Machine-learning estimates, not calculations

formula  space group  case  functional  result
wurtzite GaN  P63mc  C on Ga's site next to Ti on Ga's site  estimated HSE  E$_{bind}$ for E$_F$ = E$_v$ + E$_g$/2 (energy cost of separating the pair) 0 eV
HfO$_2$  No. 29  Mn-N pair ($\mathrm{Mn_{Hf}}$–$\mathrm{N_{O}}$)  ML-HSE  E$_{bind}$ for $\mathrm{Mn_{Hf}}^{•}$ + $\mathrm{N_{O}}^{•••}$ -> ($\mathrm{Mn_{Hf}}$-$\mathrm{N_{O}}$)$^{••••}$ (energy cost of separating the pair) 1.36 eV
zinc-blende AsGa  -  Te-Fe pair ($\mathrm{Te_{As}}$–$\mathrm{Fe_{i}}$)  ML-predicted HSE  E$_{bind}$ for neutral pair from neutral constituents (energy cost of separating the pair) 0.05 eV